compound & space group & method & result \\
\hline
Sr7Nb2Cr3N12 & No. 10 & ML-r²SCAN & energy change from FM to the most stable non-FM ordering -40 meV per magnetic atom \\
Nb3Al8V3Rh8 & No. 160 & ML-r²SCAN & reflectance at a wavelength of 650 nm 58 % \\